Surrogate-model predictions for real and hypothetical materials (not simulated directly)

Formula  Space group  System  Theory  Remark  Result
a-Si2Ta2O9 gate dielectric on 1L MoSe2  -  -  ML-r2SCAN with hybrid band edges  a learned potential made the glass; this method failed a lab check  CBO (barrier for electrons) 0.94 eV
Pd3Te2(010) [Cmcm] on a Cu2ZnGeSe4(001) [I-42m] substrate  -  -  ML-r2SCAN+rVV10 with HSE06 band edges  this method failed a lab check  ΦBn 0.20 eV
Pu2H4Se  R-3m  -  ML-r2SCAN+rVV10  -  E_f -0.98 eV atom⁻¹
YSc3Zn4Ni4Ru16  P-1  -  ML-r2SCAN+U  without LO-TO splitting  highest phonon wavenumber at q = 0 (without LO–TO splitting) 319 1/cm
amorphous Zr65Al35 oxide  -  -  ML-r2SCAN+rVV10  a learned potential made the glass  mass density (ρ) 4.85 g/cm³
Ca3InN  Pm-3m  neutral V_{N} center, N-rich  ML-r²SCAN  -  defect formation energy 2.24 eV
Cs3In3Te4SeO2  P2/c  -  ML-HSE  -  estimated bandgap 2.12 eV
FePd3Si2P10  P-1  -  ML-r²SCAN  -  G 93 GPa
K2CrHf2S6  C2/m  V_{K} center, under the most favorable growth conditions for the defect  ML-r2SCAN+rVV10 with HSE06 band edges  further charges may be stable  formation energy (EF = Eg/2) 0.00 eV
Re3Mn on top of a-SiO2  -  -  ML-r²SCAN  a learned potential made the glass  work of separation W_sep without relaxation 1.53 J m⁻²
AgSiBS4  I-4  -  ML-r²SCAN  -  hole effective mass mh* 1.72 m_e
BaMg3(CO3)4  R32  Au_{Mg} center  ML-r2SCAN with HSE06 band edges  further charges may be stable  E(0/−1) - E_VBM 3.09 eV
amorphous Ge83Al17 oxide  -  -  an ML model of a learned potential  -  mass density (ρ) 3.12 g/cm³
Sc7Te2S2  Imm2  -  ML-r²SCAN  -  Drude plasma energy ħΩ_p 1.82 eV
amorphous Sb32Ge8Se60  -  -  ML-r2SCAN+rVV10  a learned potential made the glass  elastic modulus (E) 18.2 GPa
InGaAs (87.5% In)/In0.375Al0.625As0.125Sb0.875 interface, (001) orientation, at the in-plane lattice constant of Zn0.625Cd0.375Se  -  -  ML-HSE06+SOC  this method failed a lab check  conduction band offset (second layer relative to the first layer) 0.96 eV
In0.3125Ga0.6875As0.75Sb0.25/GaAsSb (50% Sb) interface, (001) orientation, at the in-plane lattice constant of InP  -  -  ML-HSE06+SOC  this method failed a lab check  conduction band offset (second layer relative to the first layer) 0.33 eV
(20-1)-oriented LuAg(CO3)2 surface  C2/c  from the bulk band edges  ML-r²SCAN  -  IP 7.05 eV
amorphous Mg93Zr4Si3 oxide  -  -  ML-r2SCAN+rVV10  a learned potential made the glass  energy of formation ΔEf -2.89 eV atom⁻¹
LaSc4N3  P63/mmc  -  ML-r²SCAN  -  B0 115 GPa
ScP15  P-1  C_{P} center  ML-HSE  further charges may be stable  E(+1/0) - E_VBM 0.12 eV
(100)-oriented Ge3WN4 surface  P-1  -  ML-GGA-PBEsol  -  surface energy σ 0.36 J m⁻²
V3Fe5Co3Si4Ge  P-4m2  -  ML-r2SCAN, quasi-harmonic to first order  -  average linear CTE at 300 K (r2SCAN) 7.4 ×10⁻⁶ K⁻¹
(0001)-oriented SrZr(BO3)2 surface  R-3c  from the bulk band edges  ML-HSE  -  IP 5.48 eV
non-crystalline As22Sb69S9 (at.%)  -  -  ML-r2SCAN+rVV10  a learned potential made the glass  energy of formation ΔEf 0.09 eV atom⁻¹
SrNb4O6(001) [P4/mmm] on a Si(100) [Fd-3m] substrate  -  -  ML-r2SCAN+rVV10 with HSE06 band edges  this method failed a lab check  ΦBn 0.65 eV
Zr5Sc10Co3Rh6  I4/mmm  interstitial Co diffusion, path: the easiest  ML-r2SCAN on a learned potential's paths  -  activation energy for migration 0.91 eV
CoCu3Sn4O12  Im-3  -  ML-r²SCAN  -  CBM effective mass 7.9 m_e
Ir3Os  Imm2  -  ML-r²SCAN  -  B0 367 GPa
K8Li8Pb7CuF48  P312  -  ML-PBE0  -  estimated bandgap 3.69 eV
Ag2LaYTe4  I-4  -  ML-HSE  -  estimated bandgap 1.89 eV
GaAlO3  P63/mmc  (10-12) surface, from the bulk band edges  ML-HSE  -  IP 9.22 eV